Calculated results with some random noise added

formula & symmetry & case & method & remark & result \\
\hline
4H-SiC & - & As_Si-V_Si pair & approximate HSE06 & As_Si–v_Si(0) can rearrange into a lower defect; As_Si–v_Si can rearrange into a lower defect; v_Si can rearrange into a lower defect & binding energy, neutral complex from neutral partners 2.52 eV \\
In0.5Ga0.5As, with In and Ga in alternate (001) planes (the real alloy is mostly random) & - & Zn on Ga's site next to a vacancy of As & approximate HSE06 & - & energy lowering upon pairing, Zn_Ga(-1) + v_As(+1) → Zn_Ga–v_As(0) 0.7 eV \\
c-Si & - & germanium replacing a silicon atom next to sulfur in place of one silicon atom & approximate HSE06 & - & pair binding energy (Ge_Si(0) + S_Si(+1) → Ge_Si–S_Si(+1)) -0.01 eV \\
zinc-blende GaAs & F-43m & substitutional S on the As site as a nearest neighbour of a single Si atom replacing As & approximate HSE06 & - & neutral complex dissociation energy 1.8 eV \\
monoclinic HfO2 & - & Zr on Hf's site next to Zr on Hf's site & approximate HSE06 & - & binding energy (positive if they attract) (between neutral defects) -0.22 eV \\
YOF & - & In on interstitial sites carrying total charge +1, rhombohedral & approximate r2SCAN & - & migration barrier (within the (0 0 1) plane) 0.92 eV \\
Hf0.5Zr0.5O2 in hafnia's polar orthorhombic form, with Hf and Zr in alternate (001) planes & - & B in interstitial configuration in charge state -1 & approximate r2SCAN & - & energy barrier for diffusion (excluding formation) (along [0 0 1]) 1.66 eV \\
cubic Sc2O3 & - & vacancy left by a missing Sc atom adjacent to Zr substituting for Sc & approximate HSE06 & the host may rearrange around Zr_Sc–v_Sc(+2); the host may rearrange around Zr_Sc–v_Sc(+1) & CBM-referenced depth of ε(+2/+1) 4.73 eV \\
α-quartz SiO2 & - & first-neighbour pair formed by F substituting for O and the N_O substitutional defect & approximate HSE06 & F_O–N_O(0) has rearranged away from the named sites; the host may rearrange around F_O(0) & binding energy (positive if they attract) (between neutral defects) 6.01 eV \\
α-Al2O3 & R-3c & H_i defect and one N atom in place of a host O atom on neighbouring sites & approximate HSE06 & - & transition level below conduction band (+1/0) 7.29 eV \\
Y2O3 & - & 0 state of vacancy-assisted C on O sites (with V_O), bixbyite & approximate r2SCAN & - & long-range migration barrier (in all three dimensions) 2.64 eV \\
wurtzite AlN & - & Zn_Al-V_N pair & approximate HSE06 & - & 0/-1 level, VBM-referenced 4.77 eV \\
rutile GeO2 & - & Ga-on-Ge substitution in the first coordination shell of a single H interstitial & approximate HSE06 & - & equilibrium binding energy at mid-gap 0.68 eV \\
hafnon, HfSiO4 & - & O-site Cl with an adjacent O vacancy, q = +1 & approximate r2SCAN & At the highest saddle the closed shell isn't the lowest electronic state & migration enthalpy (in all three dimensions) 4.91 eV \\
zinc-blende ZnS & - & Ag on Zn's site next to interstitial H & approximate HSE06 & - & energy released by the reaction Ag_Zn(-1) + H_i(+1) → Ag_Zn–H_i(0) 1.26 eV \\
wurtzite GaN & - & Al in place of one Ga atom next to Li at a Ga site & approximate HSE06 & - & +1/0 level below the conduction band minimum 3.43 eV \\
ZnTe & F-43m & mobile interstitial Ti with charge +2, zinc-blende, unpaired electrons: 2 & approximate r2SCAN & - & rate-limiting migration barrier (in all three dimensions) 1.48 eV \\
β-Ga2O3 & - & Ca_Ga-F_O complex & approximate HSE06 & - & complex binding energy with E_F at the host's own trapped hole's level 0.19 eV \\
Cu2O & Pn-3m & N on O's site next to a vacancy of Cu & approximate HSE06 & the host may rearrange around v_Cu(0) & binding energy of the 0 complex 0.11 eV \\
h-BN & P63/mmc & C on B's site next to Mg on B's site & approximate HSE06 & C_B–Mg_B(-2) has rearranged away from the named sites & 0/-2 thermodynamic level (from VBM) 5.23 eV \\
carbon (C) & Fd$\bar{3}$m, No. 227 & vanadium diffusing interstitially, diamond-cubic, charge state 0, unpaired electrons: 1 & approximate r²SCAN & - & migration barrier in all three dimensions 2.39 eV \\
InGaZnO4 & P2/m & Ga_Zn-Li_Zn complex, an ordered alloy & approximate HSE06 & - & fixed-charge binding energy for Ga_Zn(+1) + Li_Zn(0) → Ga_Zn–Li_Zn(+1) 0.53 eV \\
germanium & - & Sn_Ge-H_i pair & approximate HSE06 & - & +1/-1 ionization level above the VBM 0.82 eV \\
tetragonal SrTiO3 & I4/mcm & first-neighbour pair formed by a single Sr vacancy and Sc on the Ti sublattice & approximate HSE06 & sensitive to the host's soft mode; the perfect host can distort, which the reference lacks & pair binding energy for a Fermi level at the conduction band's bottom -0.08 eV \\